Estimated by a model fitted to DFT

compound & theory & remark & result \\
\hline
cubic Pd$_3$Sn(111)/rhombohedral Al$_4$C$_3$(0001) interface & ML-estimated r2SCAN+rVV10 & this method failed a lab check: work of separation & ideal work of separation (W$_{sep}$) 1.58 J/m² \\
tetragonal NbAs(001)/cubic PbTe(100) interface & ML-estimated r2SCAN+rVV10 & this method failed a lab check: work of separation & ideal work of separation (W$_{sep}$) 2.29 J/m² \\
hexagonal Ti(0001)/cubic ZrMo$_2$(110) interface & ML-estimated r2SCAN+rVV10 & - & ideal work of separation (W$_{sep}$) 4.7 J/m² \\
α-B$_6$O(0001)/orthorhombic LaGaO$_3$(110) interface & ML-estimated r2SCAN+rVV10 & - & ideal work of separation (W$_{sep}$) 3.31 J/m² \\
Fm-3m Li2S(110) on Pca21 CoAsS(120) & ML-estimated r2SCAN+rVV10 & - & ideal work of separation (W$_{sep}$) 0.63 J/m² \\
cubic Cu$_3$NbSe$_4$(100)/cubic HgF$_2$(110) interface & ML-estimated r2SCAN+rVV10 & - & ideal work of separation (W$_{sep}$) 0.7 J/m² \\
trigonal Ta$_2$C(0001)/cubic LuMg(110) interface & ML-estimated r2SCAN+rVV10 & - & ideal work of separation (W$_{sep}$) 3.34 J/m² \\
Pt(111)/SrMoO$_4$(112) & ML-estimated r2SCAN+rVV10 & this method failed a lab check: a work of adhesion's change between two substrates & separation work 0.76 J/m² \\
body-centered cubic Na(100)/cubic Fe$_3$O$_4$(100) interface & ML-estimated r2SCAN+rVV10 & - & ideal work of separation (W$_{sep}$) 1.26 J/m² \\
cubic YB$_6$(110)/γ-Ni(100) interface & ML-estimated r2SCAN+rVV10 & - & ideal work of separation (W$_{sep}$) 3.6 J/m² \\
orthorhombic GaO$_2$H(100)/tetragonal Rb$_2$CaH$_4$(001) interface & ML-estimated r2SCAN+rVV10 & - & ideal work of separation (W$_{sep}$) 0.33 J/m² \\
β-Ta$_2$N(0001)/trigonal ZrSe$_2$(0001) interface & ML-estimated r2SCAN+rVV10 & this method failed a lab check: work of separation & ideal work of separation (W$_{sep}$) 1.98 J/m² \\